ML estimates for known or invented materials (not calculations)

| formula | symmetry | system | functional | remark | result |
|---|---|---|---|---|---|
| P63/mmc Ti2AlN(0001) on Pnma K2SO4(001), fit 2 | - | - | ML-r2SCAN+rVV10 with HSE06 band edges | this method failed a lab check | electron injection barrier 1.8 eV |
| Cs2InClTe5 | Cc | - | ML-r2SCAN+rVV10 | - | shear modulus 7 GPa |
| La8As3NTe4 | R-3m | - | ML-r2SCAN+rVV10 | - | ħω_p 2.6 eV |
| Sn2Te3 | R-3m | (0001) facet | ML-r2SCAN+rVV10 | - | surface energy per unit area 0.2 J/m^2 |
| RbNiBiO3 | P2_12_12_1 | - | ML-HSEsol | - | total (electronic + ionic) dielectric constant 9 |
| Y2GaSi2 | C2/m | (001) facet | ML-r2SCAN | - | E_vac − EF 4.0 eV |
| RbCu2TaSe4 | Ama2 | - | ML-r2SCAN | - | valence-band hole effective mass 1.4 m₀ |
| ZnInPSe | R3m | temperature: 300 | ML-r2SCAN+rVV10 | - | κL (avg., isotopically pure, 300 K, r2SCAN-BTE) 15 W m⁻¹ K⁻¹ |